# A fitted model's guesses (not calculations)

Calculations on the (010) surface of CsRbGeOSeS (space group C2/m) with ML-RPBE yield an adsorption energy of atomic hydrogen at the GGA-RPBE level of 1.14 eV.
Calculations on the (10-1) surface of Gd2GeO5 (space group C2/c) with an ML model of the study of adsorption in HSE06 (starting from r2SCAN's structures) yield an Ead of H using HSE06 of 1.00 eV.
With ML-RPBE, we obtain for the (01-18) surface of Zr3TiN4 (space group R-3m) an adsorption energy of atomic nitrogen at the GGA-RPBE level of 0.45 eV.
With ML-RPBE, we obtain for the (113) surface of RaLi2InAg4Pb6 (space group P4/nmm) an adsorption energy of atomic chlorine at the GGA-RPBE level of -1.39 eV.
Calculations on the (110) surface of MnZn2Co6Si4 (space group P2/m) with ML-RPBE yield an adsorption energy of atomic hydrogen at the GGA-RPBE level of -0.52 eV.
Calculations on the (110) surface of CuMnTiS4 (space group Imma) with ML-RPBE yield an adsorption energy of atomic hydrogen at the GGA-RPBE level of -0.13 eV.
With ML-RPBE, we obtain for the (0001) surface of Ta2V3Cr (space group R-3m) an adsorption energy of atomic hydrogen at the GGA-RPBE level of -0.90 eV.
Calculations on the (0001) surface of HoF2As2 (space group P6_3/mmc) with ML-RPBE yield an adsorption energy of atomic hydrogen at the GGA-RPBE level of 0.37 eV.
Calculations on the (100) surface of ZrPt3 (space group Pmmn) with ML-RPBE yield an adsorption energy of atomic oxygen at the GGA-RPBE level of 0.17 eV.
With an ML model of the study of adsorption in HSE06+D4 (starting from r2SCAN's structures), we obtain for the (10-12) surface of Be2CuO3 (space group P-3m1) an E_ads of OH (HSE06+D4) of 0.97 eV.
Calculations on the (10-14) surface of CaGaGe (space group P6_3/mmc) with ML-RPBE yield an adsorption energy of atomic nitrogen at the GGA-RPBE level of 0.21 eV.
With ML-BEEF-vdW, on RPBE's structures, we obtain for the (001) surface of Na2CdSnSe2S2 (space group C2) an O adsorption energy (BEEF-vdW) of 1.73 eV.
Calculations on the (02-21) surface of Sc2MgC (space group R-3m) with an ML model of the study of adsorption in HSE06 (starting from r2SCAN's structures) yield an Ead of H using HSE06 of -1.13 eV.
With ML-r²SCAN, we obtain for the (103) surface of Sc4V24C2Se3N7 (space group P-4m2) a r²SCAN adsorption energy of F of -2.84 eV.
Calculations on the (001) surface of NaMg3Hg2 (space group Pmma) with ML-RPBE yield an adsorption energy of atomic nitrogen at the GGA-RPBE level of 0.39 eV.
With an ML model of the study of adsorption in HSE06 (starting from r2SCAN's structures), we obtain for the (110) surface of Zr3Sn (space group P4_2/n) an Ead of H using HSE06 of -1.12 eV.